Formula & Symmetry & Theory & Result \\
\hline
AgSbF$_{6}$(100)/TeO$_{3}$(11$\bar{2}$0) heterointerface & - & ML-r2SCAN+rVV10 with HSE06 band edges & conduction band offset (AgSbF$_{6}$ relative to TeO$_{3}$) 2.06 eV \\
ZrC(110) covered by Pt$_{3}$Sn(111) & - & ML-r2SCAN+rVV10 & interfacial distance 2.03 angstrom \\
Li1 Se1 Te1 Y1 & No. 4 & ML-r2SCAN+rVV10 & Debye temperature (Θ$_{D}$) 248 K \\
Cr2TiN2 & C2/m & ML-r2SCAN & bulk modulus (K) 190 GPa \\